# ML estimates for real and hypothetical materials

We ran ML-r2SCAN with HSE06 band edges on S on Te's site in Te3SO12 (P-1) (in the growth that favours it most) (remark: further charges may be stable) and found that its defect formation enthalpy with the Fermi energy at midgap is 1.86 eV.

We ran ML-r2SCAN with HSE06 band edges on the La$_{\mathrm{Ca}}$ defect in Ca$_{2}$CuZn$_{2}$P$_{3}$ (P6$_{3}$/mmc) (in the growth that favours it most) (remark: further charges may be stable) and found that its defect formation enthalpy with the Fermi energy at midgap is 0.73 eV.

We ran ML-r2SCAN with HSE06 band edges on the Sn$_{\mathrm{Sc}}$ defect in ordered Sc$_{0.25}$Ga$_{0.75}$N (Cm) (in the growth that favours it most) (remark: further charges may be stable) and found that its defect formation enthalpy with the Fermi energy at midgap is -0.29 eV.

We ran ML-r2SCAN+rVV10 with HSE06 band edges on Ge on Ag's site in Ag3Ge5As6 (I-43m) (in the growth that favours it most) (remark: further charges may be stable) and found that its defect formation enthalpy with the Fermi energy at midgap is 0.84 eV.

When the Zn$_{\mathrm{Al}}$ defect in Al$_{2}$SiO$_{5}$ (P$\bar{1}$) (in the growth that favours it most) is calculated with ML-r2SCAN with HSE06 band edges (remark: further charges may be stable), the defect formation enthalpy with the Fermi energy at midgap is -0.01 eV.

When the Ga$_{\mathrm{Ti}}$ defect in defect spinel Zn$_{2}$Ti$_{3}$O$_{8}$ is calculated with an ML model of the study of a defect (r2SCAN, against HSE06's band edges) (remark: further charges may be stable), the ΔE$_{f}$ of the defect at midgap under optimal growth conditions for its formation is 0.82 eV.

When F vacancy in Te2O3F2 (P-1) (in the growth that favours it most) is calculated with ML-r2SCAN+rVV10 with HSE06 band edges (remark: further charges may be stable), the defect formation enthalpy with the Fermi energy at midgap is 0.64 eV.

When the Sr$_{\mathrm{i}}$ defect in YScAl$_{2}$O$_{6}$ (Pmn2$_{1}$) is calculated with an ML model of the study of a defect (r2SCAN, against HSE06's band edges) (remark: further charges may be stable), the ΔE$_{f}$ of the defect at midgap under optimal growth conditions for its formation is 7.32 eV.

We ran ML-r2SCAN with HSE06 band edges on the Vac$_{\mathrm{As}}$ defect in BeGeAs$_{2}$ (I$\bar{4}$2d) (in the growth that favours it most) (remark: further charges may be stable) and found that its defect formation enthalpy with the Fermi energy at midgap is 2.12 eV.

When Ge on Cu's site in BaYCuTe3 (Cmcm) (in the growth that favours it most) is calculated with ML-r2SCAN+rVV10 with HSE06 band edges (remark: further charges may be stable), the defect formation enthalpy with the Fermi energy at midgap is 0.98 eV.

When the rubidium vacancy (VRb) in orthorhombic RbLi2BSe4 (Ama2, orthorhombic) (in the growth that favours it most) is calculated with ML-r2SCAN+rVV10 with HSE06 band edges (remark: further charges may be stable), the defect formation enthalpy with the Fermi energy at midgap is 0.25 eV.

When the Cu$_{\mathrm{Rb}}$ defect in Rb$_{3}$MnBe$_{3}$Cu$_{3}$Te$_{7}$ (P1) (in the growth that favours it most) is calculated with ML-r2SCAN with HSE06 band edges (remark: further charges may be stable), the defect formation enthalpy with the Fermi energy at midgap is 1.22 eV.

When F on S's site in ZrS2 (R-3m) (in the growth that favours it most) is calculated with ML-r2SCAN+rVV10 with HSE06 band edges (remark: further charges may be stable), the defect formation enthalpy with the Fermi energy at midgap is 0.19 eV.

When the Cr$_{\mathrm{Ge}}$ defect in Ag$_{6}$GeO$_{4}$(SO$_{4}$) (I4$_{1}$/amd) is calculated with an ML model of the study of a defect (r2SCAN, against HSE06's band edges) (remark: further charges may be stable), the ΔE$_{f}$ of the defect at midgap under optimal growth conditions for its formation is 0.84 eV.

We ran an ML model of the study of a defect (r2SCAN, against HSE06's band edges, with one trapped carrier's self-interaction removed) on the Ga$_{\mathrm{i}}$ defect in strontium stannate (Pnma) (remark: further charges may be stable) and found that its ΔE$_{f}$ of the defect at midgap under optimal growth conditions for its formation is 1.38 eV.

We ran an ML model of the study of a defect (r2SCAN, against HSE06's band edges) on the Au$_{\mathrm{i}}$ defect in Ca$_{2}$AlNbO$_{6}$ (R3) (remark: further charges may be stable) and found that its ΔE$_{f}$ of the defect at midgap under optimal growth conditions for its formation is 5.96 eV.

When interstitial Li in SrMg2As2 (P-3m1) (in the growth that favours it most) is calculated with ML-r2SCAN+rVV10 with HSE06 band edges (remark: further charges may be stable), the defect formation enthalpy with the Fermi energy at midgap is 0.06 eV.

We ran ML-r2SCAN with HSE06 band edges on the Zr$_{\mathrm{Ta}}$ defect in SBT (Cmc2$_{1}$) (in the growth that favours it most) (remark: further charges may be stable) and found that its defect formation enthalpy with the Fermi energy at midgap is 0.15 eV.

When the H$_{\mathrm{i}}$ defect in BaSnSb$_{2}$S$_{6}$ (C2/c) is calculated with an ML model of the study of a defect (r2SCAN+rVV10, against HSE06's band edges) (remark: further charges may be stable), the ΔE$_{f}$ of the defect at midgap under optimal growth conditions for its formation is 0.70 eV.

When Sr on Sm's site in SrSm2O4 (Pnma) (in the growth that favours it most) is calculated with ML-r2SCAN with HSE06 band edges (remark: further charges may be stable), the defect formation enthalpy with the Fermi energy at midgap is -0.38 eV.

We ran ML-r2SCAN+rVV10 with HSE06 band edges on the N$_{\mathrm{S}}$ defect in AuBrS (Pca2$_{1}$) (in the growth that favours it most) (remark: further charges may be stable) and found that its defect formation enthalpy with the Fermi energy at midgap is 3.63 eV.

When interstitial Sr in SrSi7P10 (P1) (in the growth that favours it most) is calculated with ML-r2SCAN with HSE06 band edges (remark: further charges may be stable), the defect formation enthalpy with the Fermi energy at midgap is 2.69 eV.

When Se on Cl's site in SnSb2Cl2O2F2 (Cc) (in the growth that favours it most) is calculated with ML-r2SCAN+rVV10 with HSE06 band edges (remark: further charges may be stable), the defect formation enthalpy with the Fermi energy at midgap is 0.45 eV.

When the Ba$_{\mathrm{Rb}}$ defect in Rb$_{2}$AgBi (Cmcm) is calculated with an ML model of the study of a defect (r2SCAN, against HSE06's band edges) (remark: further charges may be stable), the ΔE$_{f}$ of the defect at midgap under optimal growth conditions for its formation is 0.27 eV.